Surrogate-model predictions

With ML-estimated r2SCAN+rVV10, we obtain for gadolinium orthogallate (110) [Pnma] covered by zinc sulfide (110) [F-43m] a work of separation of 0.69 J/m2.

Calculations on P63/mcm Y5Ge3(0001) on Pm-3m Ni3Ge(111) with ML-estimated r2SCAN+rVV10 yield a work of separation of 2.77 J/m2.

With ML-estimated r2SCAN+rVV10, we obtain for CuAu(101)/pseudobrookite-type tantalum(V) nitride (011) (remark: this method failed its lab check) a work of separation of 1.3 J/m2.

With ML-estimated r2SCAN+rVV10, we obtain for Cs2Se3(010) [Cmc21] covered by TbZn(100) [Pm-3m] (remark: this method failed a lab check: work of separation) a work of separation of 1.77 J/m2.

Calculations on Pm-3m AuZn(110) on Pmn21 WTe2(001) with ML-estimated r2SCAN+rVV10 yield a work of separation of 0.57 J/m2.

With ML-estimated r2SCAN+rVV10, we obtain for KAgO(110) [I4/mmm] covered by Ta5Ge3(110) [I4/mcm] (remark: this method failed a lab check: work of separation) a work of separation of 2.61 J/m2.

With ML-estimated r2SCAN+rVV10, we obtain for C2/m Pt3Si(10-1) on Cmcm Hf3AlN(001) a work of separation of 4.35 J/m2.

With ML-estimated r2SCAN+rVV10, we obtain for Co2MnGe(100) [Fm-3m] covered by SrHg(111) [Pm-3m] a work of separation of 2.44 J/m2.

With ML-estimated r2SCAN+rVV10, we obtain for trititanium aluminide (10-10) [P63/mmc] covered by NbPd3(112) [I4/mmm] a work of separation of 4.39 J/m2.

With ML-estimated r2SCAN+rVV10, we obtain for palladium sulfide (001) [P42/m] covered by SrNb4O6(001) [P4/mmm] (remark: this method failed a lab check: work of separation) a work of separation of 1.83 J/m2.

With ML-estimated r2SCAN+rVV10, we obtain for R-3c Ni3C(10-14) on Pm-3m HfRu(110) a work of separation of 4.56 J/m2.

With ML-estimated r2SCAN+rVV10, we obtain for Pm-3m TbZn(100) on Fm-3m CaO(100) (remark: this method failed a lab check: work of separation) a work of separation of 1.73 J/m2.

With ML-estimated r2SCAN+rVV10, we obtain for scandium(III) selenide (001) [Fddd] covered by gadolinium orthogallate (100) [Pnma] a work of separation of 1.36 J/m2.

With ML-estimated r2SCAN+rVV10, we obtain for copper indium sulfide (103) [I-42d] covered by ruthenium(10-11) [P63/mmc] (remark: this method failed a lab check: work of separation) a work of separation of 3.09 J/m2.

Calculations on potassium bromide (110) [Fm-3m] covered by dimolybdenum nitride (101) [I41/amd] with ML-estimated r2SCAN+rVV10 (remark: this method failed a lab check: work of separation) yield a work of separation of 0.7 J/m2.

Calculations on nickel monoaluminide (110) [Pm-3m] covered by BaMoO3(100) [Pm-3m] with ML-estimated r2SCAN+rVV10 yield a work of separation of 1.97 J/m2.

Calculations on barium orthoplumbate (110) [I4/mmm] covered by Nb2Se(100) [C2/m] with ML-estimated r2SCAN+rVV10 (remark: this method failed a lab check: work of separation) yield a work of separation of 2.11 J/m2.

Calculations on cerium(001)/B-terminated CuAl2-type ditungsten boride (001) with ML-estimated r2SCAN+rVV10 (remark: this method has passed no lab check, and failed one on pairs that react) yield a work of separation of 3.69 J/m2.

Calculations on C2/c Ta6S(100) on P21/c Sr2B2O5(101) with ML-estimated r2SCAN+rVV10 (remark: this method failed a lab check: work of separation) yield a work of separation of 1.19 J/m2.

Calculations on YZn(110) [Pm-3m] covered by LaPb3(110) [Pm-3m] with ML-estimated r2SCAN+rVV10 yield a work of separation of 2.06 J/m2.

Calculations on P4/mmm TiAl(110) on Fd-3m LaPt2(111) with ML-estimated r2SCAN+rVV10 yield a work of separation of 2.81 J/m2.

Calculations on YbIn(111) [Pm-3m] covered by titanium silicon carbide (0001) [P63/mmc] with ML-estimated r2SCAN+rVV10 yield a work of separation of 3.01 J/m2.

With ML-estimated r2SCAN+rVV10, we obtain for potassium bismuthide (10-11) [P63/mmc] covered by titanium nitride (100) [Fm-3m] (remark: this method failed a lab check: work of separation) a work of separation of 0.43 J/m2.

Calculations on tantalum monoboride (001) [Cmcm] covered by Pd2Ge(10-10) [P-62m] with ML-estimated r2SCAN+rVV10 yield a work of separation of 3.94 J/m2.

With ML-estimated r2SCAN+rVV10, we obtain for V(110) on TaN(110) (rock salt structure) (remark: this method has passed no lab check, and failed one on pairs that react) a work of separation of 4.94 J/m2.

With ML-estimated r2SCAN+rVV10, we obtain for strontium selenide (100) [Fm-3m] covered by ruthenium diantimonide (110) [Pnnm] a work of separation of 0.38 J/m2.

With ML-estimated r2SCAN+rVV10, we obtain for thallium fluoride (001) [Pbcm] covered by OsAs2(010) [Pnnm] a work of separation of 0.64 J/m2.

With ML-estimated r2SCAN+rVV10, we obtain for Fm-3m Al(111) on Pm-3m SrTiO3(110) (remark: this method failed a lab check: work of separation) a work of separation of 1.13 J/m2.

With ML-estimated r2SCAN+rVV10, we obtain for P63/mmc ZrNi3(0001) on Fm-3m PtIn2(111) a work of separation of 2.47 J/m2.

With ML-estimated r2SCAN+rVV10, we obtain for Pm-3m PaIr3(110) on P42/mnm SnO2(100) (remark: this method failed a lab check: work of separation) a work of separation of 3.04 J/m2.

Calculations on P63/mmc Be(0001) on I-42d AgGaSe2(110) with ML-estimated r2SCAN+rVV10 (remark: this method failed a lab check: work of separation) yield a work of separation of 0.86 J/m2.

With ML-estimated r2SCAN+rVV10, we obtain for AgScO2(0001) [R-3m] covered by copper germanium telluride (121) [Imm2] (remark: this method failed a lab check: work of separation) a work of separation of 1.24 J/m2.